Al2O3-HfO2-Ta2O5 glass (molar ratio 30.1:49.6:20.3)
functional: ML-r2SCAN
remark: a learned potential made the glass
static dielectric constant: 14.6

HfNb4Mo5 in #1
functional: ML-r2SCAN, quasi-harmonic to first order
mean linear thermal expansion at 300 K by r2SCAN: 6.1 10⁻⁶/K

Si0.81Zr0.13B0.06O0.37N1.06 glass
functional: ML-r2SCAN+rVV10
remark: a learned potential made the glass
Young's modulus: 188 GPa

MgSi(BO3)2 in Cmm2, at 300 K
functional: ML-r2SCAN
isotopically pure lattice thermal conductivity: 20.1 W/(m K)

Zn0.3125Cd0.6875Se/indium arsenide interface on a (001) InSb substrate
functional: ML-HSE06+SOC
remark: this method failed a lab check
electron barrier from the first layer into the second: -0.50 eV

In0.9375Ga0.0625As0.25P0.75/In0.0625Al0.9375As on GaAs(001)
functional: ML-HSE06+SOC
remark: this method failed a lab check
electron barrier from the first layer into the second: 0.45 eV

Cu16Cd7PdO32 in I-4, Pd on Cu's site, in the growth that favours it most
functional: ML-r2SCAN with HSE06 band edges
remark: further charges may be stable
formation energy with Fermi level in mid gap: 0.00 eV

ordered RbCuSe0.5S0.5 in #38
functional: ML-r2SCAN and r2SCAN+rVV10
electronic permittivity: 3.98

Sr3Mg3Po2Se4 in #5
functional: ML-r2SCAN
mean lattice thermal conductivity with one isotope of each element at 300 K by the Boltzmann equation in r2SCAN: 1.72 W/(m K)

I4/mmm sodium octafluoroprotactinate(V) (112)/4H silicon carbide (10-10) heterojunction
functional: ML-r2SCAN+rVV10 with HSE06 band edges
valence offset (film less substrate): -4.70 eV

amorphous Er0.7Si0.3O1.65 on Ge
functional: ML-r2SCAN with hybrid band edges
remark: a learned potential made the glass; this method failed a lab check; 4f levels left out
electron barrier: 3.13 eV

BiVO4 in #14, Vac_V defect, growth conditions giving the lowest defect formation energy
functional: ML-r2SCAN with HSE06 band edges
remark: further charges may be stable
formation energy with Fermi level in mid gap: 3.91 eV

sodalite-type Ca4Al6O13, N_O defect
functional: ML-r2SCAN with HSE06 band edges
remark: further charges may be stable
transition level above valence band (+1/0): 0.90 eV

BaCeW2N6 in #38
functional: ML-HSE06
predicted band gap: 1.14 eV

CoPd3Bi8 in #10, neutral V_Bi defect, μ_Bi at the Bi-rich limit
functional: ML-r2SCAN
formation energy: 1.45 eV

amorphous Si80Al17La3 oxide
functional: ML-r2SCAN
remark: a learned potential made the glass
static dielectric constant: 4.71